Estimates, from a fitted model

# ML-estimated bandgap [eV]
TiTeBr: 1.21
NaCeSe₂: 2.19
Co3Rh1.95Fe0.05O6: 1.85
As₆Ga₂GeSr₄: 0.96
Rb₉Bi₁₃Se₂₄: 0.81
Li₀.₉H₀.₁CaN: 2.26
Sm2Mn3As4S12: 1.59
TlInSnS₀.₄Se₃.₆: 1.58